triclinic Ba3RaSr8Sn4O20 in P-1 / ML-HSE06 / predicted energy band gap 4.42 eV
monoclinic YSi2BiPbO8 in C2/c / ML-HSE06 / predicted energy band gap 4.57 eV